# Approximate values from a learned model for real and hypothetical materials (not calculations)

Within ML-r2SCAN, Au3Ru4Ge (Pmmm) is found to have a reflectivity (633 nm) of 65.7 %.
Within ML-r2SCAN, Ni2Co3Ga (Fd-3m) is found to have a reflectivity (633 nm) of 65.7 %.
Within ML-r2SCAN, HfPtAl2 (Cmcm) is found to have a reflectivity (633 nm) of 55.4 %.
Within ML-r2SCAN, CaY2Pt (P63/mmc) is found to have a reflectivity (633 nm) of 56.4 %.
NbFe2Ge4 (Immm) was studied in ML-r2SCAN, where its reflectivity (633 nm) equals 52.5 %.
Sc9GaB9C3 (Pmma) was studied in ML-r²SCAN+rVV10, where its reflectivity (633 nm) equals 43.1 %.
Zr2InBPt4Rh13 (P4/mmm) was studied in ML-r2SCAN, where its reflectivity (633 nm) equals 65.3 %.
Within ML-r2SCAN, LuPtSb (P6_3/mmc) is found to have a reflectivity (633 nm) of 47.8 %.
ThCrSiC (P-6m2) was studied in ML-r2SCAN, where its reflectivity (633 nm) equals 50.2 %.
Au3Sb (Pmmn) was studied in ML-r2SCAN, where its reflectivity (633 nm) equals 72.8 %.
Within ML-r2SCAN, Mn2AlPd (I-4m2) is found to have a reflectivity (633 nm) of 53.4 %.
Within ML-r2SCAN, Nb2Rh3Ni (Cmmm) is found to have a reflectivity (633 nm) of 62.3 %.
Ho5Al4VSiNi14 (C2/m) was studied in ML-r2SCAN, where its reflectivity (633 nm) equals 60.6 %.
MoSn (Cmcm) was studied in ML-r2SCAN, where its reflectivity (633 nm) equals 51.2 %.
Within ML-r2SCAN, AlC8 (P6/mmm) is found to have a reflectivity (633 nm) of 42.6 %.
Within ML-r2SCAN, SrLaIr2As2 (P-3m1) is found to have a reflectivity (633 nm) of 49.7 %.
Within ML-r2SCAN, La2Zr3ZnPdAu (P1) is found to have a reflectivity (633 nm) of 59.6 %.
Sc4MoZr2Ga (R-3m) was studied in ML-r2SCAN, where its reflectivity (633 nm) equals 53.7 %.
ZrCr2 (I4_1/amd) was studied in ML-r2SCAN, where its reflectivity (633 nm) equals 56.5 %.
Within ML-r2SCAN, Sc3TiSn2C2 (P3m1) is found to have a reflectivity (633 nm) of 53.4 %.
CaSrNiPd (Amm2) was studied in ML-r2SCAN, where its reflectivity (633 nm) equals 49.8 %.
AgBiGe2Te4 (P2/m) was studied in ML-r²SCAN+rVV10, where its reflectivity (633 nm) equals 73.5 %.
SmHfSe (P4/nmm) was studied in ML-r²SCAN+rVV10, where its reflectivity (633 nm) equals 43.0 %.
MnNb9Sn2 (P4/mmm) was studied in ML-r2SCAN, where its reflectivity (633 nm) equals 61.3 %.